Estimated by a model fitted to DFT

Migration of the Nb_{Si}–V_{Si} pair in 4H-carborundum in P63mc, #186 (q=+2) was studied in estimated DFT (r2SCAN), where its migration barrier equals 5.29 eV.
Within ML-estimated DFT (r2SCAN), As interstitial migration in zincblende zinc monoselenide in F-43m, #216 (q=+1) is found to have a migration barrier of 0.51 eV.
Vanadium interstitial migration in zincblende gallium monophosphide in F-43m, #216 (q=0) was studied in estimated hybrid DFT (HSE06), where its migration barrier equals 1.13 eV.